formula; symmetry; case; functional; remark; transition level above valence band (+1/0) [eV]
Cd₄Te₃Se; P4̄3m; F atom occupying a Te lattice site (F(Te)); ML-DFT-HSE06; further charges may be stable; 1.42
Zn2WO4; C2/c; N on W's site; ML-r2SCAN with HSE06 band edges; further charges may be stable; 0.27
cyclododecasulfur (S); -; substitutional O atom (O(S)); ML-DFT-HSE06; further charges may be stable; 0.04
SrZnO2; Pnma; La on Sr's site; ML-r2SCAN with HSE06 band edges; further charges may be stable; 3.83
Y5ScN6; C2/m; Zr on Sc's site; ML-DFT-HSE06; further charges may be stable; 1.06
CsGaTe₂; P6₃mc; interstitial Ga (Gaᵢ); ML-r2SCAN+rVV10 with HSE06 band edges; further charges may be stable; 1.29
InYN₂; I4̄2d; interstitial N (Nᵢ); ML-DFT-HSE06; further charges may be stable; 1.43
CdBe₃Se₄; P4̄3m; Se-on-Cd antisite defect (Se(Cd)); ML-r2SCAN with HSE06 band edges; further charges may be stable; 0.90